Machine-learning estimates, not calculations

| Formula | Functional | Remark | Separation work [J m⁻²] |
|---|---|---|---|
| I222 Ag2BaSnS4(010) on Fm-3m Na2S(111) | ML-estimated r2SCAN+rVV10 | - | 0.25 |
| cubic LuMg(110)/tetragonal YB4(001) stack | ML-estimated r2SCAN+rVV10 | - | 4.41 |
| cubic Mo3Ge(100)/cubic TbHg(100) stack | ML-estimated r2SCAN+rVV10 | - | 3.25 |
| hexagonal NbB2(10-11)/cubic FeNi3(111) stack | ML-estimated r2SCAN+rVV10 | - | 4.27 |
| monoclinic Pt3Si(11-1)/hexagonal NiSb(10-10) stack | ML-estimated r2SCAN+rVV10 | - | 2.36 |
| I4/mmm In(001) on Pnma IrSi(101) | ML-estimated r2SCAN+rVV10 | - | 1.91 |
| cubic RuAl(111)/cubic Nb3Sn(100) stack | ML-estimated r2SCAN+rVV10 | - | 5.25 |
| AlB2-type YSi2(10-10)/tetragonal SnO2(101) stack | ML-estimated r2SCAN+rVV10 | this method failed a lab check: work of separation | 2.21 |
| β-TeO3(01-12)/orthorhombic SrCO3(101) stack | ML-estimated r2SCAN+rVV10 | - | 1.23 |
| bcc Li(111)/orthorhombic ScAlN2(100) [wurtzite (11-20)] stack | ML-estimated r2SCAN+rVV10 | this method failed a lab check: work of separation | 1.61 |
| I4/mmm MoSi2(001) on Im-3m Fe(100) | ML-estimated r2SCAN+rVV10 | - | 4.54 |
| tetragonal FePd(001)/cubic CuI(100) stack | ML-estimated r2SCAN+rVV10 | this method failed a lab check: work of separation | 1.88 |
| oP10-CrB4(100)/hexagonal MoN(10-10) stack | ML-estimated r2SCAN+rVV10 | - | 4.85 |
| Fm-3m ThP(100) on F-43m BeTe(100) | ML-estimated r2SCAN+rVV10 | this method failed a lab check: work of separation | 1.49 |
| tetragonal AlGaAs2(100) [zincblende (110)]/tetragonal CuGaSe2(110) stack | ML-estimated r2SCAN+rVV10 | - | 1.56 |
| R-3m Bi2Te2S(0001) on P3121 Te(10-10) | ML-estimated r2SCAN+rVV10 | - | 0.23 |